According to ML-DFT (r2SCAN), La3Al8C8 [P-3m1] has an estimated band gap of 0.00 eV.
At the ML-r2SCAN+rVV10 level, Cu1 Pb1 S3 Sc1 [Pnma] shows an estimated band gap of 1.35 eV.
According to ML-DFT (r2SCAN), Ba1 Ca1 Si2 [Cmcm] has an estimated band gap of 0.00 eV.
At the ML-r2SCAN+rVV10 level, LiLa3Te4 [R3] shows an estimated band gap of 0.00 eV.
According to ML-r2SCAN+U, Cd1 F18 Mn2 Re3 [I-4m2] has an estimated band gap of 2.18 eV.
At the ML-DFT (r2SCAN) level, Ce2AmN3 [Pm] shows an estimated band gap of 0.00 eV.
At the ML-DFT (r2SCAN) level, Sr2MgWO6 [Fm-3m] shows an estimated band gap of 3.30 eV.
At the ML-DFT (r2SCAN) level, As1 Sb4 Te2 [Cmcm] shows an estimated band gap of 0.00 eV.
At the ML-r2SCAN+U level, Ni2 O5 Sn1 [C2/c] shows an estimated band gap of 0.36 eV.
According to ML-r2SCAN+U+rVV10, Cr3 Hg1 O8 [C2/m] has an estimated band gap of 1.63 eV.
According to ML-r2SCAN+rVV10, Sr6Y3Te6As2P [Immm] has an estimated band gap of 0.68 eV.
At the ML-DFT (r2SCAN) level, In2 Ir3 Pd1 Si4 [P-4m2] shows an estimated band gap of 0.00 eV.